Read every value below as a machine-learned estimate of what the stated method would give, not as a calculation or measurement. Some random noise has been added.

If you need the neutral complex binding energy for a complex of Co on the Si sublattice and the C_Ge substitutional defect at nearest-neighbour separation in SiGe, ordered as zinc blende (the real alloy is random), ML-predicted HSE06 gives about -0.2 eV.
The short answer is that the ML-predicted HSE06 pair binding strength (energy by which the neutral pair lies below its separate neutral constituents) for the first-neighbour pair formed by substitutional Ca on the Mo site and As at a site normally held by Se in monolayer MoSe2 is 0.5 eV.
If ML-predicted r2SCAN+rVV10 is used for the La(111)/Ti-ended aluminium diboride-type TiB2(0001) interface with Cl at a dose of 9.5e14 cm^-2 (remark: this method has passed no lab check, and failed one on pairs that react), the resulting work of separation (relaxed, with the impurity staying on whichever surface gives the lower energy) is 1.06 J/m2.
Turning to the CuPd(110)/RuO2(100) (rutile structure) interface after the addition of Cl at 10.3 atoms per nm² (remark: not checked against measurements), the ML-predicted r2SCAN work of adhesion (energy per area to part the interface into relaxed surfaces, leaving the impurity where the energy is lower) amounts to 0.3 J/m2.
For Si on the Sc sublattice immediately neighbouring the Bi_Sc substitutional defect in bixbyite Sc2O3, we find the ML-predicted HSE06 binding energy (cost of moving the two defects far apart, all species neutral) to be about 0.99 eV.
Our ML-predicted HSE06 estimate of the pairwise binding energy for Fe on the Te sublattice in the first coordination shell of an extra C atom on the monolayer in monolayer MoTe2 (remark: all defects neutral) is about 2.4 eV.
Entry for K(110) in contact with TaN(110) (rock salt structure) across an interface containing a sheet density of 9.0e14 O atoms per cm² (remark: this method has passed no lab check, and failed one on pairs that react): ML-predicted r2SCAN+rVV10 separation energy per unit area (after relaxation, impurity kept on the side that minimizes the energy) = about 1.85 J/m2.
The ML-predicted HSE06 neutral-pair binding energy for B on the Si sublattice paired with B at a site normally held by Si at nearest-neighbour distance in SiGe is 0.26 eV.
ML-predicted r2SCAN puts the interfacial segregation energy for the Bi_Ge substitutional defect at an interface site in the Ca5Si3/Ge(111) stack (remark: an idealized interface) at -0.82 eV.
ML-predicted HSE06 predicts the interstitial-to-cluster binding energy for interstitial Nb held at a dopant-vacancy complex of composition Be3V in Ge (Fd-3m) (remark: all defects neutral) to be about 1.87 eV.
